Estimates, from a fitted model

Columns: ML-estimated ionization energy [eV]; ML-estimated bandgap [eV]; ML-estimated melting point [K]
Rb₃Sb₂F₉: 7.26 5.1 726
Sn₀.₃₉₃Pb₀.₅₈₉₄Te: 4.79 0.10 1105
Nb₀.₀₃₂₄Zr₀.₇₇₇₆S₂ (space group P-3m1, No. 164): 6.45 1.7 1598
Ca₃La₄Ti₃O₁₅: 6.26 3.8 2216
EuZn₁.₈₅Cd₀.₁₅P₂ (space group P-3m1, No. 164): 4.24 1.3 1551
Sr₃Al₂Zn₆Ga₆As₁₄: 4.69 1.1 1347
Ga₄Ge₃: 5.06 0.70 549
CdPdSe₂: 5.80 0.71 1097
GeH6CNCl3: 7.31 4.3 358
NaCl₀.₉I₀.₁: 7.61 7.4 1002
ZnSi₂Cl₁₀: 8.92 6.4 313
CH₆NPdCl₃: 6.69 2.7 443
In₀.₂Ga₀.₈Sb: 4.81 0.54 893
BaY₂Se₄ (space group Pnma, No. 62): 5.27 2.3 1823
OH₆NPbBr₃: 6.65 3.4 547
Ba₅Cs₂Sb₅F: 2.48 0.77 1328
Mn₀.₀₂Pr₀.₉₈N: 3.43 1.2 2345
Cd₁.₃Sn₀.₇N₂: 5.37 0.8 1346
Cs0.7K0.3I: 6.09 5.8 848
CuC₃N₄H₅S₀.₉Se₀.₁: 6.73 3.2 483
Sr₃Hf₃AgBr₂₀: 7.31 3.3 845
CuH₁₂Cl₂B₄N₈: 6.52 3.2 607
Ir₆ClF₁₉: 7.39 2.0 818